{"compound": "SiSbSe glass (atomic ratio Si:Sb:Se = 12:25:63)", "method": "ML-r2SCAN+rVV10", "remark": "a learned potential made the glass", "density (d) [g/cm3]": 4.50}
{"compound": "amorphous Hf69W17Sc14 oxide", "method": "ML-r2SCAN+rVV10", "remark": "a learned potential made the glass", "density (d) [g/cm3]": 8.06}
{"compound": "amorphous Si53Fe30Al17 oxide", "method": "ML-r2SCAN+rVV10", "remark": "a learned potential made the glass", "density (d) [g/cm3]": 2.92}
{"compound": "GeTeS glass (atomic ratio Ge:Te:S = 25:45:30)", "method": "ML-r2SCAN+rVV10", "remark": "a learned potential made the glass", "density (d) [g/cm3]": 4.43}